# Output of a DFT surrogate for real and hypothetical materials

[ML-r²SCAN+rVV10 with HSE06 band edges] single-layer SnO contacted by TaN(110) (remark: this method failed a lab check): E_c − E_F at the interface = 1.80 eV
[ML-r²SCAN+rVV10] single-layer ZrS3 contacted by TiSe2: rigid work of separation = 0.28 J/m2
[ML-r²SCAN+rVV10] orthorhombic Al3CuMg(103) surface (No. 62): work function φ = 4.09 eV
[ML-r²SCAN with hybrid band edges] a-Zn0.6Be0.4O/GaN (remark: a learned potential made the glass; this method failed a lab check): conduction-band offset ΔE_c (Zn0.6Be0.4O1 relative to GaN) = 0.49 eV
[ML-r²SCAN with HSE06's shift] BaO-Ta2O5-SiO2 glass (25.8 mol% Ta2O5 and 11.3 mol% SiO2, balance BaO) (remark: a learned potential made the glass; this method failed a lab check): estimated Tauc gap energy E_T = 5.30 eV
[an ML model of a dielectric-dependent hybrid + spin-orbit coupling] SrTi0.25Hf0.75O3/PbSnO3 heterojunction on a (001) NaNbO3 substrate (remark: this method failed a lab check): conduction band offset E_c(PbSnO3) − E_c(SrHf0.75Ti0.25O3) = -0.93 eV
[ML-r²SCAN+rVV10] trigonal La5Y6Te4Os3I7 (No. 156): bulk modulus B_0 = 34.7 GPa
[ML-r²SCAN] tetragonal Al4Ni15Ti (No. 123): modulus of elasticity in shear = 103 GPa